# Predictions of a model fitted to DFT for materials that may not exist

formula  space group  method  G [GPa]
K5AtCl4  R-3m  ML-r2SCAN+rVV10  10
rubidium chromium vanadium oxide RbCrV2O7  P2/c  ML-r2SCAN+U  42
CsAlB2C14  Amm2  ML-PBEsol  62
SrNiRhSn2  P4/nmm  ML-r2SCAN  37
Hf2TcAg  P4/mmm  ML-r2SCAN  61
rubidium calcium chloride RbCa2Cl5  Immm  ML-r2SCAN+rVV10  12
Ba2Ag5Ga4  Fmmm  ML-r2SCAN  22
intermetallic TaRe2Rh3  P2/c  ML-r2SCAN  164